# Output of a DFT surrogate for known or invented materials

| Compound | Symmetry | Case | Functional | Remark | Result |
|---|---|---|---|---|---|
| tetragonal germanium diselenide | P4₂/nmc | Se-on-Ge antisite (Se_Ge), in the growth that favours it most | ML-r²SCAN+rVV10 with HSE06 band edges | further charges may be stable | formation energy with Fermi level at valence band top (charge +2) 1.42 eV |
| cubic InHfCo₂ | Fm3̄m | - | ML-r2SCAN | - | size of the spin polarisation at Fermi level 0.0 % |
| trigonal Ba₂Cs₄S₃O | P3̄m1 | - | ML-r2SCAN | - | Young's modulus 30.0 GPa |
| monoclinic Ag₂In₄Mg₉Ca₆ | C2/m | - | ML-r2SCAN | - | permittivity at 633 nm (ε1) -13.3 |